Estimates for ideal, clean interfaces

At the ML-r2SCAN+rVV10 level, orthorhombic perovskite BaPbO3(001)/cubic InAs(100) shows an interfacial work of separation of 1.51 J m-2.
According to ML-r2SCAN+rVV10, hexagonal Zr5Si3(0001)/rhombohedral NaErS2(0001) (remark: this method failed a lab check: work of separation) has an interfacial work of separation of 1.5 J m-2.
At the ML-r2SCAN+rVV10 level, 3C-Ag(111)/antifluorite Rh2P(100) shows an interfacial work of separation of 2.9 J m-2.
According to ML-r2SCAN+rVV10, orthorhombic PdGe(011)/cubic PtAl(111) has an interfacial work of separation of 2.88 J m-2.
At the ML-r2SCAN+rVV10 level, R-3m TlBiS2(10-14) on Cmc21 BaMgF4(010) shows an interfacial work of separation of 0.52 J m-2.
According to ML-r2SCAN+rVV10, Pnma Ni2Si(100) on Immm LiC(011) (remark: this method failed a lab check: work of separation) has an interfacial work of separation of 2.66 J m-2.
According to ML-r2SCAN+rVV10, C2/m Ni3Sn4(100) on R-3m RbLuS2(0001) (remark: this method failed a lab check: work of separation) has an interfacial work of separation of 0.37 J m-2.
According to ML-r2SCAN+rVV10, monoclinic SrSiO3(11-1)/trigonal Se(10-10) has an interfacial work of separation of 0.26 J m-2.
According to ML-r2SCAN+rVV10, In(101) in contact with LaInO3(001) (remark: this method failed a lab check: a work of adhesion's change between two substrates) has an interfacial work of separation of 0.9 J m-2.
According to ML-r2SCAN+rVV10, B1 HoS(100)/monoclinic Hf2Te(001) has an interfacial work of separation of 1.09 J m-2.
According to ML-r2SCAN+rVV10, cubic Cs2PbCl6(111)/NaCl-type LiI(111) has an interfacial work of separation of 0.36 J m-2.
According to ML-r2SCAN+rVV10, P42/mnm MoO2(100) on Im-3m Fe(110) has an interfacial work of separation of 2.6 J m-2.
At the ML-r2SCAN+rVV10 level, Pbcn W2C(101) on Pm-3n V3Sn(111) shows an interfacial work of separation of 5.62 J m-2.
According to ML-r2SCAN+rVV10, rhombohedral PdCoO2(01-12)/inverse perovskite K3AuO(110) (remark: this method failed a lab check: work of separation) has an interfacial work of separation of 0.69 J m-2.
At the ML-r2SCAN+rVV10 level, orthorhombic CrB(010)/orthorhombic Ag3Sn(001) shows an interfacial work of separation of 2.88 J m-2.
According to ML-r2SCAN+rVV10, Pb(001) on O-ended PdCoO2(0001) (delafossite structure) (remark: this method has passed no lab check, and failed one on pairs that react) has an interfacial work of separation of 2.31 J m-2.
According to ML-r2SCAN+rVV10, hexagonal Tm(10-11)/trigonal SrZn2P2(0001) (remark: this method failed a lab check: work of separation) has an interfacial work of separation of 2.31 J m-2.
According to ML-r2SCAN+rVV10, cubic Nb3Pt(110)/orthorhombic Ba2ZnBi2(110) (remark: this method failed a lab check: work of separation) has an interfacial work of separation of 1.58 J m-2.
At the ML-r2SCAN+rVV10 level, hexagonal AlB2(10-11)/cubic TmAu(111) shows an interfacial work of separation of 2.51 J m-2.
According to ML-r2SCAN+rVV10, hexagonal Ta4AlC3(0001)/cubic Laves phase MgCu2(100) has an interfacial work of separation of 3.53 J m-2.
According to ML-r2SCAN+rVV10, CrB-type TaB(010)/rutile-type RuO2(101) has an interfacial work of separation of 5.08 J m-2.
According to ML-r2SCAN+rVV10, cubic BP(110)/bixbyite-type Pr2O3(110) has an interfacial work of separation of 1.18 J m-2.
According to ML-r2SCAN+rVV10, orthorhombic CuTe(001)/hexagonal close-packed Os(0001) has an interfacial work of separation of 1.63 J m-2.
According to ML-r2SCAN+rVV10, tetragonal Zr2Ni(101)/orthorhombic Sr2PdO3(001) (remark: this method failed a lab check: work of separation) has an interfacial work of separation of 2.02 J m-2.